{"formula": "Mg2CrNb2O8 (magnesium chromium niobium oxide)", "sg": "C2221, orthorhombic", "case": "(011) surface plane", "xc": "ML-RPBE", "adsorption energy of H by RPBE [eV]": -0.01}
{"formula": "Ca4Zr3N4 (calcium zirconium nitride)", "sg": "P63/m, hexagonal", "case": "(11-20) surface plane", "xc": "an ML model of the study of adsorption in HSE06+D4 (starting from r2SCAN's structures)", "adsorption energy of CO by HSE06+D4 [eV]": -2.71}